Q: What does ML-r2SCAN give for SrBe3Hf4O12 (Pm, #6)?
A: The electron effective mass is 1.63 m0.

Q: What does ML-r2SCAN+rVV10 give for Rb5MgZr2Sc3Se12 (P-1, #2)?
A: The electron effective mass is 0.96 m0.